Surrogate-model predictions for possibly hypothetical materials

In$_{0.125}$Al$_{0.6875}$Ga$_{0.1875}$N/Ga$_{0.8125}$In$_{0.1875}$N heterostructure on GaN(0001) by ML-HSE06 + spin-orbit coupling (remark: this method failed a lab check) → valence band offset ΔE$_v$ (positive if lower in In$_{0.1875}$Ga$_{0.8125}$N) -0.5 eV
GaP$_{0.5}$As$_{0.5}$/Al$_{0.1875}$Ga$_{0.8125}$As$_{0.625}$P$_{0.375}$ heterostructure on GaAs(001) by ML-HSE06 + spin-orbit coupling (remark: this method failed a lab check) → valence band offset ΔE$_v$ (positive if lower in Al$_{0.1875}$Ga$_{0.8125}$As$_{0.625}$P$_{0.375}$) 0.1 eV